Estimated by a model fitted to DFT

| Formula | Functional | Remark | Result |
|---|---|---|---|
| Fm-3m Au(110) on P6/mmm VB2(10-11) | estimated r²SCAN+rVV10 | - | work of interfacial separation 2.6 J/m^2 |
| Si-terminated RuSi (111) with a Re (0001) overlayer | estimated r²SCAN+rVV10 | this method has passed no lab check, and failed one on pairs that react | work of separation (WoS) 4.3 J/m^2 |
| fcc Au (111)/α-V2C (010) interface | estimated r²SCAN+rVV10 | - | work of interfacial separation 3.2 J/m^2 |
| orthorhombic Y3Ge5 (011)/orthorhombic Pd3Te2 (010) interface | estimated r²SCAN+rVV10 | - | work of interfacial separation 2 J/m^2 |
| MAX-phase Ti2GaN (0001)/cubic Pd16S7 (110) interface | estimated r²SCAN+rVV10 | - | work of interfacial separation 4.7 J/m^2 |
| cubic FeRh (111)/tetragonal HfO2 (100) interface | estimated r²SCAN+rVV10 | this method failed a lab check: work of separation | work of interfacial separation 2.1 J/m^2 |
| hexagonal NbSe2 (0001)/tetragonal CsAgO (110) interface | estimated r²SCAN+rVV10 | this method failed a lab check: work of separation | work of interfacial separation 0.5 J/m^2 |
| Sr-terminated SrZrO3 (101) with a CuAu (101) overlayer | estimated r²SCAN+rVV10 | this method failed a lab check: a work of adhesion's change between two substrates | work of separation (WoS) 0.9 J/m^2 |
| hexagonal Mg (0001)/MoSi2-type OsAl2 (001) interface | estimated r²SCAN+rVV10 | this method failed a lab check: work of separation | work of interfacial separation 1.8 J/m^2 |
| L12 CuAu3 (111)/cubic Si (110) interface | estimated r²SCAN+rVV10 | this method failed a lab check: work of separation | work of interfacial separation 2.4 J/m^2 |
| Pu2C3-type Y2C3 (100)/tetragonal Ta2B (001) interface | estimated r²SCAN+rVV10 | - | work of interfacial separation 3.4 J/m^2 |
| C40 NbGe2 (0001)/rock-salt ThSe (100) interface | estimated r²SCAN+rVV10 | - | work of interfacial separation 2.1 J/m^2 |
| α-MoGe2 (100)/tetragonal BaS3 (100) interface | estimated r²SCAN+rVV10 | this method failed a lab check: work of separation | work of interfacial separation 1.5 J/m^2 |
| P63/mmc Ti3SiC2(0001) on R-3m B6P(01-12) | estimated r²SCAN+rVV10 | this method failed a lab check: work of separation | work of interfacial separation 5.4 J/m^2 |
| I-42d CuInS2(101) on Cmc21 BaMgF4(010) | estimated r²SCAN+rVV10 | - | work of interfacial separation 0.3 J/m^2 |
| cubic Pd13Te3 (111)/hexagonal Co (0001) interface | estimated r²SCAN+rVV10 | - | work of interfacial separation 2.9 J/m^2 |
| TaN (10-11) [P-62m]/monoclinic LaTaO4 (100) interface | estimated r²SCAN+rVV10 | this method failed a lab check: work of separation | work of interfacial separation 1.6 J/m^2 |
| cubic ScS (100)/tetragonal Fe2B (001) interface | estimated r²SCAN+rVV10 | - | work of interfacial separation 2.8 J/m^2 |
| YSi (010) with a La (111) overlayer | estimated r²SCAN+rVV10 | this method has passed no lab check, and failed one on pairs that react | work of separation (WoS) 1.8 J/m^2 |
| hexagonal Tb (10-11)/trigonal Li2CeP2 (0001) interface | estimated r²SCAN+rVV10 | this method failed a lab check: work of separation | work of interfacial separation 1.7 J/m^2 |
| hexagonal Ti3Se4 (10-10)/orthorhombic Ni3B (001) interface | estimated r²SCAN+rVV10 | - | work of interfacial separation 2.3 J/m^2 |
| Pm-3m TaIr3(100) on Cmcm ZrGe2(001) | estimated r²SCAN+rVV10 | - | work of interfacial separation 4.4 J/m^2 |
| rhombohedral KErTe2 (10-11)/monoclinic HfO2 (10-1) interface | estimated r²SCAN+rVV10 | - | work of interfacial separation 0.9 J/m^2 |
| C49-structured TiSi2 (111) with a Ba (110) overlayer | estimated r²SCAN+rVV10 | this method has passed no lab check, and failed one on pairs that react | work of separation (WoS) 1.9 J/m^2 |